Sr2W2O7 [Fd-3m] | ML-r2SCAN+rVV10 | incompressibility 188 GPa